* Si$_{0.66}$Y$_{0.34}$O$_{0.407}$N$_{0.949}$ glass: ML-r²SCAN (remark: a learned potential made the glass) low-frequency dielectric constant 12.8
* amorphous Nb83Ti17 oxide: ML-r²SCAN (remark: a learned potential made the glass) low-frequency dielectric constant 25.6
* 43.4SiO$_2$·42.3TiO$_2$·14.3In$_2$O$_3$ glass: ML-r²SCAN (remark: a learned potential made the glass) low-frequency dielectric constant 12.2
* 89SnO$_2$·7.1Al$_2$O$_3$·2.7Ga$_2$O$_3$·1.1ZnO glass: ML-r²SCAN (remark: a learned potential made the glass) low-frequency dielectric constant 14.0
* (ZnO)$_{0.54}$(In$_2$O$_3$)$_{0.226}$(Ga$_2$O$_3$)$_{0.234}$ glass: ML-r²SCAN (remark: a learned potential made the glass) low-frequency dielectric constant 13.6
* amorphous Ga43Zn25Al18In14 oxide: ML-r²SCAN (remark: a learned potential made the glass) low-frequency dielectric constant 11.7
* amorphous Y69Ta24Ti7 oxide: ML-r²SCAN (remark: a learned potential made the glass) low-frequency dielectric constant 20.1
* amorphous Mg39H61 at 1.848 g/cm³: ML-r²SCAN (remark: a learned potential made the glass) low-frequency dielectric constant 9.1
* Ge$_{48}$Si$_{47}$S$_5$ glass: ML-r²SCAN (remark: a learned potential made the glass) low-frequency dielectric constant 17.5
* Sb$_7$P$_{93}$ glass: ML-r²SCAN (remark: a learned potential made the glass) low-frequency dielectric constant 12.4
* amorphous S75Te25 oxide: ML-r²SCAN (remark: a learned potential made the glass) low-frequency dielectric constant 10.8
* amorphous Si66K24P10 oxide: ML-r²SCAN (remark: a learned potential made the glass) low-frequency dielectric constant 5.12
* Al$_{0.61}$Y$_{0.39}$O$_{0.629}$N$_{0.581}$ glass: ML-r²SCAN (remark: a learned potential made the glass) low-frequency dielectric constant 14.3
* 46.2Al$_2$O$_3$·46.2ZrO$_2$·7.7Y$_2$O$_3$ glass: ML-r²SCAN (remark: a learned potential made the glass) low-frequency dielectric constant 14.1
* 44.6SnO$_2$·40.4TiO$_2$·11.4ZnO·3.6In$_2$O$_3$ glass: ML-r²SCAN (remark: a learned potential made the glass) low-frequency dielectric constant 18.7
* Hf$_{0.68}$B$_{0.32}$O$_{1.455}$N$_{0.257}$ glass: ML-r²SCAN (remark: a learned potential made the glass) low-frequency dielectric constant 15.5
* Si$_{0.87}$Al$_{0.13}$O$_{0.561}$N$_{0.916}$ glass: ML-r²SCAN (remark: a learned potential made the glass) low-frequency dielectric constant 7.31
* amorphous Ti89Na11 oxynitride with 74% N: ML-r²SCAN (remark: a learned potential made the glass) low-frequency dielectric constant 32.0
* Zn$_{0.87}$Hf$_{0.13}$O$_{0.452}$N$_{0.452}$ glass: ML-r²SCAN (remark: a learned potential made the glass) low-frequency dielectric constant 15.7
* 42.7Al$_2$O$_3$·29SiO$_2$·9.9K$_2$O·18.3MgO glass: ML-r²SCAN (remark: a learned potential made the glass) low-frequency dielectric constant 7.13
* 75.6ZnO·20.7WO$_3$·3.6Al$_2$O$_3$ glass: ML-r²SCAN (remark: a learned potential made the glass) low-frequency dielectric constant 13.1
* Bi$_{0.67}$B$_{0.24}$Sc$_{0.09}$O$_{0.659}$N$_{0.561}$ glass: ML-r²SCAN (remark: a learned potential made the glass) low-frequency dielectric constant 24.6
* 48.1Ta$_2$O$_5$·41.5ZnO·10.4TiO$_2$ glass: ML-r²SCAN (remark: a learned potential made the glass) low-frequency dielectric constant 18.6
* 55.5Ta$_2$O$_5$·26.4Bi$_2$O$_3$·18.2SrO glass: ML-r²SCAN (remark: a learned potential made the glass) low-frequency dielectric constant 21.7
* Ge$_{15}$Te$_{17}$Se$_{45}$S$_{23}$ glass: ML-r²SCAN (remark: a learned potential made the glass) low-frequency dielectric constant 10.1
* Si$_{0.59}$Al$_{0.41}$O$_{1.072}$N$_{0.482}$ glass: ML-r²SCAN (remark: a learned potential made the glass) low-frequency dielectric constant 7.07
* amorphous As30Ge6Se64: ML-r²SCAN (remark: a learned potential made the glass) low-frequency dielectric constant 10.1
* amorphous Al81Mg19 oxide: ML-r²SCAN (remark: a learned potential made the glass) low-frequency dielectric constant 8.6
* Te$_{0.61}$Si$_{0.21}$Al$_{0.18}$O$_{1.141}$N$_{0.513}$ glass: ML-r²SCAN (remark: a learned potential made the glass) low-frequency dielectric constant 14.7
* 73.4CaO·26.6La$_2$O$_3$ glass: ML-r²SCAN (remark: a learned potential made the glass) low-frequency dielectric constant 19.1
* Si$_{80}$As$_{20}$ glass: ML-r²SCAN (remark: a learned potential made the glass) low-frequency dielectric constant 13.7
* 54SiO$_2$·46TiO$_2$ glass: ML-r²SCAN (remark: a learned potential made the glass) low-frequency dielectric constant 8.6